Estimates, from a fitted model

For each compound: ML-estimated band gap [eV]; ML-estimated linear coefficient of thermal expansion [10⁻⁶/K]; ML-estimated enthalpy of formation ΔH_f [eV atom⁻¹]; ML-estimated shear modulus μ [GPa]; ML-estimated static dielectric constant
Rb3Ta3(BO6)2 4.19, 6.7, -2.83, 64, 36.6
LiAg3Bi0.03Ti0.97Se4 1.63, 13, -0.68, 12, 8.4
FeV0.9Nb0.1O4 1.78, 7.5, -2.11, 51, 16.8
In0.16Ga0.84N 2.75, 4.3, -0.60, 100, 10.4
Ho3GePO9 5.95, 6.8, -3.30, 67, 12.3
Sc0.39Gd1.61Si2O7 6.43, 5.1, -3.55, 61, 10.6
Rb1.62K0.38PdBr4I2 1.34, 42, -1.03, 6.0, 9.9
K2Y2Zr3O10 5.05, 8, -3.52, 73, 28.1
MgZnGeSe4 2.27, 10, -0.81, 21, 9.6
CdBiBr0.85Cl0.15O2 2.84, 15, -1.26, 21, 20.4
Ag0.85Cu0.15AlTe2 2.20, 7.4, -0.43, 18, 9.0
Ca0.49Cd0.51O (No. 225) 3.26, 14, -2.32, 63, 14.8
Bi0.99La0.01FeO3 2.24, 9, -1.49, 42, 42.6
Cs1.99K0.01SnP2Se6 2.07, 26, -0.67, 7.7, 12.3
CaFe(GeO3)2 2.63, 10, -2.22, 49, 9.9
MnS0.05Te0.95 1.68, 10, -0.57, 20, 19.0
K2CaSe2 3.27, 25, -1.69, 12, 8.3
Li3As0.94P0.06 (No. 225) 1.90, 25, -0.79, 34, 12.2
Ta2Mn0.08Co0.92N0.1O5.85 3.02, 5.5, -2.69, 90, 31.9
Ge3N3.6P0.4 3.00, 3.8, -0.20, 100, 10.4
TlIn2AgTe4 0.68, 14, -0.35, 14, 26.0
Sb2S0.15Se2.85 1.16, 20, -0.26, 14, 83
Cs2In3AgO6 (No. 15) 2.58, 13, -1.60, 28, 11.0
Ag3SBr0.95Cl0.05 (No. 221) 1.08, 22, -0.24, 11, 16.0